These calculated values have been blurred a little, so none is exact

{"formula": "HfZrO4 (hafnium zirconate)", "sg": "#7", "case": "C–Sc complex (CO–ScHf), ordered alloy", "xc": "approximate HSE06 hybrid DFT", "remark": "the host may rearrange around C_O–Sc_Hf(+3); the host may rearrange around C_O(+4)", "binding energy (positive if they attract) (Fermi level at mid-gap) [eV]": 1.03}
{"formula": "cubic gallium monophosphide", "case": "S–vacancy complex (SP–VP)", "xc": "approximate HSE06 hybrid DFT", "remark": "S_P–v_P(-2) can rearrange into a lower defect; S_P–v_P can rearrange into a lower defect; v_P(-3) can rearrange into a lower defect; v_P can rearrange into a lower defect; a lower state of v_P(-3) may be missing", "binding energy (positive if they attract) (Fermi level at the conduction band's bottom) [eV]": 1.2}
{"formula": "α-quartz SiO2", "sg": "P3221", "case": "Al on Si's site next to Mg on Si's site", "xc": "approximate HSE06 hybrid DFT", "remark": "the host may rearrange around Mg_Si(0)", "binding energy (positive if they attract) (Al_Si(-1) + Mg_Si(0) → Al_Si–Mg_Si(-1)) [eV]": 1.18}
{"formula": "rutile SnO2", "sg": "P42/mnm", "case": "F on O's site next to a vacancy of Sn", "xc": "approximate HSE06 hybrid DFT", "remark": "the host may rearrange around F_O–v_Sn(0); F_O–v_Sn can rearrange into a lower defect; v_Sn(0) can rearrange into a lower defect; the host may rearrange around v_Sn(0); v_Sn can rearrange into a lower defect", "binding energy (positive if they attract) (between neutral defects) [eV]": 2.65}
{"formula": "wurtzite gallium mononitride", "case": "P–vacancy complex (PN–VGa)", "xc": "approximate HSE06 hybrid DFT", "remark": "P_N–v_Ga can rearrange into a lower defect", "binding energy (positive if they attract) (P_N(0) + v_Ga(-3) → P_N–v_Ga(-3)) [eV]": 0.94}
{"formula": "3C-carborundum", "case": "B–O complex (BC–OC)", "xc": "approximate HSE06 hybrid DFT", "binding energy (positive if they attract) (B_C(-1) + O_C(+2) → B_C–O_C(+1)) [eV]": 1.16}
{"formula": "β-gallium sesquioxide", "case": "Hf–N complex (HfGa–NO)", "xc": "approximate HSE06 hybrid DFT", "binding energy (positive if they attract) (Hf_Ga(+1) + N_O(-1) → Hf_Ga–N_O(0)) [eV]": 0.85}
{"formula": "HfO2", "sg": "Pca21", "case": "C on O's site next to a vacancy of O", "xc": "approximate HSE06 hybrid DFT", "binding energy (positive if they attract) (C_O(-2) + v_O(0) → C_O–v_O(-2)) [eV]": 0.12}
{"formula": "alpha-aluminum(III) oxide", "sg": "#167", "case": "Si–Ti complex (SiAl–TiAl)", "xc": "approximate HSE06 hybrid DFT", "binding energy (positive if they attract) (Fermi level at mid-gap) [eV]": -0.01}
{"formula": "InGaZnO4 (indium gallium zinc oxide)", "sg": "#10", "case": "F–F complex (FO–FO), ordered alloy", "xc": "approximate HSE06 hybrid DFT", "binding energy (positive if they attract) (between neutral defects) [eV]": -0.24}
{"formula": "m-zirconium(IV) oxide", "case": "N–Ti complex (NO–TiZr)", "xc": "approximate HSE06 hybrid DFT", "binding energy (positive if they attract) (N_O(+2) + Ti_Zr(0) → N_O–Ti_Zr(+2)) [eV]": 0.5}
{"formula": "h-BN", "sg": "P63/mmc", "case": "C on B's site next to C on N's site", "xc": "approximate HSE06 hybrid DFT", "binding energy (positive if they attract) (Fermi level at the conduction band's bottom) [eV]": 1.06}
{"formula": "cubic scandium sesquioxide", "case": "F–N complex (FO–NO)", "xc": "approximate HSE06 hybrid DFT", "binding energy (positive if they attract) (F_O(0) + N_O(-1) → F_O–N_O(-1)) [eV]": -0.22}
{"formula": "B4 zinc monoxide", "case": "Al–Cu complex (AlZn–CuZn)", "xc": "approximate HSE06 hybrid DFT", "binding energy (positive if they attract) (Al_Zn(+1) + Cu_Zn(0) → Al_Zn–Cu_Zn(+1)) [eV]": 0.28}
{"formula": "wurtzite AlN", "sg": "P63mc", "case": "Ge on Al's site next to Hf on Al's site", "xc": "approximate HSE06 hybrid DFT", "binding energy (positive if they attract) (Ge_Al(+1) + Hf_Al(+1) → Ge_Al–Hf_Al(+2)) [eV]": -0.56}
{"formula": "beta-trisilicon tetranitride", "sg": "#176", "case": "P–Ti complex (PSi–TiSi)", "xc": "approximate HSE06 hybrid DFT", "remark": "some electrons of P_Si–Ti_Si(-5) may be the host's own; P_Si–Ti_Si(-5) may not be converged; some electrons of P_Si(-3) may be the host's own", "binding energy (positive if they attract) (P_Si(-3) + Ti_Si(-2) → P_Si–Ti_Si(-5)) [eV]": -1.42}